Machine-learning estimates, not calculations

Within ML-predicted r2SCAN+rVV10, cubic MgAg(100)/orthorhombic Ag2SiO3(001) (remark: this method failed a lab check: work of separation) is found to have an interface separation energy of 2.63 J m-2.
P4/nmm SmSF(001) on F-43m CuCl(100) was studied in ML-predicted r2SCAN+rVV10, where its interface separation energy equals 0.72 J m-2.